Estimates from a network trained on simulations for known or invented materials

[ML-r²SCAN with HSE06 band edges] Si(111) covered by W2B, with segregated Pt (remark: this method failed a lab check): Schottky barrier height for electrons = 0.7 eV
[ML-r²SCAN with HSE06 band edges] AlN(0001) covered by Hf2Cu (remark: this method failed a lab check): Schottky barrier height for electrons = 2.9 eV
[ML-r²SCAN with HSE06 band edges] Y3Au2 on Si(111) (remark: this method failed a lab check): Schottky barrier height for electrons = 0.3 eV
[ML-r²SCAN with HSE06 band edges] AlGaN2(0001) covered by TiZn3 (remark: this method failed a lab check): Schottky barrier height for electrons = 1.1 eV